Neural-network predictions for possibly hypothetical materials (not simulated directly).

A neutral selenium vacancy defect (v_{Se}) in Ca2PdSe3 (#71) (in the selenium-rich limit) was studied in ML-r2SCAN, where its E_form equals 1.7 eV.
A neutral Rb vacancy in Rb2Cu2SeS (Amm2) (Rb-rich) was studied in ML-r2SCAN+rVV10, where its E_form equals 2.7 eV.
Within ML-r2SCAN, a neutral La vacancy in La2IrSi2 (Cmmm) (La-rich) is found to have an E_form of 3.5 eV.
Within ML-r2SCAN, a neutral phosphorus vacancy defect (v_{P}) in Ba2P2Se6 (#14) (in the phosphorus-rich limit) is found to have an E_form of 2.7 eV.
A neutral nickel vacancy defect (v_{Ni}) in GaInNi (#139) (in the nickel-rich limit) was studied in ML-r2SCAN, where its E_form equals 0.9 eV.
A neutral vanadium vacancy defect (Va_{V}) in B4Cr3V3 (#38) (in the vanadium-rich limit) was studied in ML-r2SCAN, where its E_form equals 4.0 eV.
Within ML-r2SCAN, a neutral Al vacancy in Ag5InAl (P4/mmm) (Al-rich) is found to have an E_form of 0.9 eV.
A neutral bismuth vacancy defect (v_{Bi}) in BiKMg (#129) (in the bismuth-rich limit) was studied in ML-r2SCAN+rVV10, where its E_form equals 3.2 eV.
A neutral Be vacancy in YTi6BeN8 (Cmmm) (Be-rich) was studied in ML-r2SCAN, where its E_form equals 0.9 eV.
Within ML-r2SCAN, a neutral platinum vacancy defect (v_{Pt}) in Cu7Pt3 (#229) (in the platinum-rich limit) is found to have an E_form of 1.5 eV.
A neutral nitrogen vacancy defect (v_{N}) in NNa3Sn3 (#227) (in the nitrogen-rich limit) was studied in ML-r2SCAN, where its E_form equals 1.2 eV.
A neutral Ge vacancy in TaGe12 (Fm-3m) (Ge-rich) was studied in ML-r2SCAN, where its E_form equals 1.6 eV.